Estimates for ideal, clean interfaces

Crystal	Functional	Remark	Result
Dy (0001) (P6_3/mmc) deposited on NbAs (101) (I4_1md)	ML-estimated r2SCAN+rVV10	-	work per unit area to separate the interface into two free surfaces 3.62 J/m2
I41/amd Sn(110) on I-42d CuAlTe2(110)	ML-estimated r2SCAN+rVV10	this method failed a lab check: work of separation	work per unit area to separate the interface into two free surfaces 0.69 J/m2
Fm-3m ThSe(100) on Pnma IrSi(101)	ML-estimated r2SCAN+rVV10	-	work per unit area to separate the interface into two free surfaces 2.69 J/m2
TiAl3 (112) (I4/mmm) deposited on TaN (10-11) (P-62m)	ML-estimated r2SCAN+rVV10	-	work per unit area to separate the interface into two free surfaces 3.11 J/m2
P2/c InNbO4(110) on F-43m ZnTe(110)	ML-estimated r2SCAN+rVV10	-	work per unit area to separate the interface into two free surfaces 0.54 J/m2
NdHg (110) (Pm-3m) deposited on KErTe2 (10-14) (R-3m)	ML-estimated r2SCAN+rVV10	this method failed a lab check: work of separation	work per unit area to separate the interface into two free surfaces 1.06 J/m2
HoMg (100) (Pm-3m) deposited on ThSe (100) (Fm-3m)	ML-estimated r2SCAN+rVV10	-	work per unit area to separate the interface into two free surfaces 1.42 J/m2
CoSn2 (101) (I4/mcm) deposited on Ba2Nb5O9 (001) (P4/mmm)	ML-estimated r2SCAN+rVV10	-	work per unit area to separate the interface into two free surfaces 1.1 J/m2
interface between In (101) and Ti2N (110) (anti-rutile type)	ML-estimated r2SCAN+rVV10	this method has passed no lab check, and failed one on pairs that react	reversible work per unit area to separate the interface into two free surfaces 2.73 J/m2
TiAlN2 (001) (P4/mmm) [rock salt (100)] deposited on Zn2SnO4 (010) (Imma) [spinel (110)]	ML-estimated r2SCAN+rVV10	this method failed a lab check: work of separation	work per unit area to separate the interface into two free surfaces 3.81 J/m2
P63/mmc Nb4AlC3(0001) on I4/mmm Sr2ZnN2(110)	ML-estimated r2SCAN+rVV10	this method failed a lab check: work of separation	work per unit area to separate the interface into two free surfaces 2.99 J/m2
NiAl (110) (Pm-3m) deposited on Ca3SnO (110) (Pm-3m)	ML-estimated r2SCAN+rVV10	this method failed a lab check: work of separation	work per unit area to separate the interface into two free surfaces 1.3 J/m2